The ML-estimated band gap of KCu2BS3F2 at room temperature is 2.50 eV.

The ML-estimated bandgap of In0.9Ga0.2As0.1P0.8 takes the value 1.22 eV.

The tabulated ML-estimated melting point of HfC0.776N0.194 is 3900 K.

OK so Li2InO3 has an ML-estimated bulk modulus K of 101 gigapascals.

The ML-estimated E_g of CsLiCrO4 at room temperature is 2.55 eV.

A: NRb4ClO4 has an ML-estimated formation enthalpy of -1.44 eV/atom.

The room-temperature ML-estimated elastic constant C44 in TiFeCo is 61 GPa.

It is well established that the ML-estimated band gap of Ga0.3In1.7Te3 is 0.73 electron-volts.

# ML-estimated thermal conductivity of Ba5Al2Sb6: 1.31 W m⁻¹ K⁻¹

The ML-estimated band gap of AgCrF2Se6 is usually quoted as 0.98 eV.

Just to confirm, the room-temperature ML-estimated bandgap of BaCdGeSe4 is 2.59 eV.

At room temperature, Co0.6Cu2.4SO0.396 has an ML-estimated forbidden gap of 0.43 eV.